A fitted model's guesses for known or invented materials:

magnesium calcium silver arsenide MgCaAg$_2$As$_2$ (#164) by ML-r2SCAN+rVV10 -> isochoric specific heat at 298 K 0.332 J/(g K)
barium indium hydride BaInH$_5$ (#4) by ML-HSE06 -> reflectance below the gap 0.114